- largely disordered HfSr on top of amorphous HfO2: ML-DFT (r2SCAN) (remark: a learned potential made the glass; this method failed a lab check) gate electrode EWF 3.30 eV
- Ru3Mo on top of amorphous ZrO2: ML-DFT (r2SCAN) (remark: a learned potential made the glass; this method failed a lab check) gate electrode EWF 4.36 eV
- largely disordered Ag3Ru on amorphous ZrO2: ML-DFT (r2SCAN) (remark: a learned potential made the glass; this method failed a lab check) gate electrode EWF 4.25 eV
- Zr3Os on top of amorphous HfO2: ML-DFT (r2SCAN) (remark: a learned potential made the glass; this method failed a lab check) gate electrode EWF 3.48 eV
- Al3Pt on top of amorphous HfO2, with 7 O/nm² at the interface: ML-DFT (r2SCAN) (remark: a learned potential made the glass; this method failed a lab check) gate electrode EWF 3.52 eV
- HfY on top of amorphous Al2O3: ML-DFT (r2SCAN) (remark: a learned potential made the glass; this method failed a lab check) gate electrode EWF 3.42 eV
- crystalline TiYC2 on top of amorphous HfSiO4: ML-DFT (r2SCAN) (remark: a learned potential made the glass; this method failed a lab check) gate electrode EWF 3.80 eV
- Pd3Pt on top of amorphous Al2O3: ML-DFT (r2SCAN) (remark: a learned potential made the glass; this method failed a lab check) gate electrode EWF 5.06 eV
- CoTa on top of amorphous ZrO2, with 7 O/nm² at the interface: ML-DFT (r2SCAN) (remark: a learned potential made the glass; this method failed a lab check) gate electrode EWF 4.17 eV
- FeNi on top of amorphous HfO2, with 4.5 O/nm² at the interface: ML-DFT (r2SCAN) (remark: a learned potential made the glass; this method failed a lab check) gate electrode EWF 4.92 eV
- TaOs on top of amorphous Al2O3: ML-DFT (r2SCAN) (remark: a learned potential made the glass; this method failed a lab check) gate electrode EWF 4.08 eV
- crystalline Hf3NbN4 on top of amorphous HfSiO4: ML-DFT (r2SCAN) (remark: a learned potential made the glass; this method failed a lab check) gate electrode EWF 4.86 eV
- crystalline TiN on amorphous HfSiO4: ML-DFT (r2SCAN) (remark: a learned potential made the glass; this method failed a lab check) gate electrode EWF 3.93 eV
- largely disordered ScV on top of amorphous SiO2: ML-DFT (r2SCAN) (remark: a learned potential made the glass; this method failed a lab check) gate electrode EWF 3.24 eV
- CuRe on top of amorphous SiO2: ML-DFT (r2SCAN) (remark: a learned potential made the glass; this method failed a lab check) gate electrode EWF 4.04 eV
- Zr3Cu on top of amorphous ZrO2: ML-DFT (r2SCAN) (remark: a learned potential made the glass; this method failed a lab check) gate electrode EWF 3.73 eV
- crystalline Hf3TaN4 on top of amorphous HfSiO4, with 7 O/nm² at the interface: ML-DFT (r2SCAN) (remark: a learned potential made the glass; this method failed a lab check) gate electrode EWF 4.50 eV
- ReAu on top of amorphous SiO2: ML-DFT (r2SCAN) (remark: a learned potential made the glass; this method failed a lab check) gate electrode EWF 4.50 eV
- AlFe on top of amorphous HfSiO4: ML-DFT (r2SCAN) (remark: a learned potential made the glass; this method failed a lab check) gate electrode EWF 3.93 eV
- Co3W on top of amorphous HfO2: ML-DFT (r2SCAN) (remark: a learned potential made the glass; this method failed a lab check) gate electrode EWF 4.18 eV
- Co3W on amorphous ZrO2: ML-DFT (r2SCAN) (remark: a learned potential made the glass; this method failed a lab check) gate electrode EWF 4.30 eV
- LaNb on top of amorphous ZrO2: ML-DFT (r2SCAN) (remark: a learned potential made the glass; this method failed a lab check) gate electrode EWF 3.57 eV
- crystalline Zr3WN4 on amorphous HfSiO4 with 7 O/nm² between them: ML-DFT (r2SCAN) (remark: a learned potential made the glass; this method failed a lab check) gate electrode EWF 4.76 eV
- crystalline Zr3MoN4 on top of amorphous ZrO2, with 4.5 O/nm² at the interface: ML-DFT (r2SCAN) (remark: a learned potential made the glass; this method failed a lab check) gate electrode EWF 4.23 eV
- AlAu on top of amorphous SiO2: ML-DFT (r2SCAN) (remark: a learned potential made the glass; this method failed a lab check) gate electrode EWF 4.17 eV
- PbPt on amorphous ZrO2: ML-DFT (r2SCAN) (remark: a learned potential made the glass; this method failed a lab check) gate electrode EWF 4.25 eV
- Al3Os on amorphous ZrO2: ML-DFT (r2SCAN) (remark: a learned potential made the glass; this method failed a lab check) gate electrode EWF 3.66 eV
- crystalline Zr3Nb on amorphous HfO2 with 2 O/nm² between them: ML-DFT (r2SCAN) (remark: a learned potential made the glass; this method failed a lab check) gate electrode EWF 3.58 eV
- Tc3Pt on top of amorphous ZrO2: ML-DFT (r2SCAN) (remark: a learned potential made the glass; this method failed a lab check) gate electrode EWF 4.41 eV
- Ag3Ir on amorphous SiO2: ML-DFT (r2SCAN) (remark: a learned potential made the glass; this method failed a lab check) gate electrode EWF 4.01 eV
- crystalline COsN2 on top of amorphous Al2O3, with 4.5 O/nm² at the interface: ML-DFT (r2SCAN) (remark: a learned potential made the glass; this method failed a lab check) gate electrode EWF 5.27 eV
- Bi3Sc on top of amorphous HfSiO4: ML-DFT (r2SCAN) (remark: a learned potential made the glass; this method failed a lab check) gate electrode EWF 4.01 eV